Estimates only: a machine-learned model predicted what each named method would give, and no value below is a calculation or measurement. Some random noise has been added.

As for the F_i defect at an interface site in the amorphous Ga2O3/Si(001) stack (remark: an idealized interface; a learned potential made the glass), the bulk-to-interface segregation energy with ML-predicted r2SCAN comes out at about -2.49 eV.
Within ML-predicted r2SCAN, the segregation energy (final minus initial energy as the dopant leaves the semiconductor interior for the best interface site) for C on the Si sublattice located at the Si(001)/TiAl boundary (remark: an idealized interface) comes to about -1.3 eV.
If you need the interstitial-to-cluster binding energy for the Na interstitial added to the vacancy-dopant cluster Zn2V in germanium (remark: all defects neutral), ML-predicted HSE06 gives 1.8 eV.
If ML-predicted r2SCAN is used for N occupying one Si site at the Mo3Ga/Si(111) interface (remark: an idealized interface), the resulting best-site segregation energy is -2.19 eV.
With exchange and correlation described by ML-predicted r2SCAN, the best-site segregation energy (interface minus semiconductor interior) for substitutional Sb on the Ge site at the plane of contact between Er5Si3 (Mn5Si3 type) and Ge(001) (remark: an idealized interface) is about -1.0 eV.
Method: ML-predicted HSE06; property: association energy (energy released on pairing, with all species neutral); structure: Sb occupying one Ge site and one Na atom in an interstitial position in adjacent positions in the quartz-type GeO2 lattice; value: about 0.7 eV.
For the relaxed work of adhesion of an interface holding Zr impurities at 1.2e15 cm⁻² between Cd(0001) and polar orthorhombic hafnia-type HfO2(110) (remark: this method failed a lab check: a work of adhesion's change between two substrates), ML-predicted r2SCAN+rVV10 yields 2.79 J/m².
For the Ru(0001)/MoO2(100) (tugarinovite structure) stack with 1.1e15 atoms/cm² of C between the layers (remark: not checked against measurements), the work of adhesion (energy per area to part the interface into relaxed surfaces, leaving the impurity where the energy is lower) at the ML-predicted r2SCAN level of theory is 1.0 J/m2.
Result for the Cr_i defect with a single F interstitial as its nearest neighbour in silicon, ML-predicted HSE06 level, neutral complex binding energy: 0.6 eV.
Based on ML-predicted HSE06, the pairing energy (isolated neutral defects minus neutral pair, positive if bound) for the nearest-neighbour pair of the O interstitial and Sb occupying one Ga site in GaAs is estimated at 1.0 eV.
